Crystal, Symmetry, Theory, Room-temperature resistivity [uOhm cm]
B8Na2Y5, R-3m, ML-r²SCAN, 33
Co5CuLa, P4/mmm, ML-PBEsol + spin-orbit coupling, 35
Hf2N2Zr, P-4m2, ML-PBEsol, 32
Cu3Ge3Ta, P-3m1, ML-r²SCAN, 28
Cu2InY2, P4mm, ML-r²SCAN, 39
CuZn, Pm-3m, ML-PBEsol, 4.0
GaMgMn2, I4/mmm, ML-r²SCAN, 32
Tb4V3InS5, P1, ML-r²SCAN, 121